# Learned estimates of DFT results for possibly hypothetical materials (not first-principles results)

When the zinc scandium gallium oxide ZnSc2Ga4O10 (P21/c, no. 14) is calculated with ML-r2SCAN, the elastic constant C33 is 259 GPa.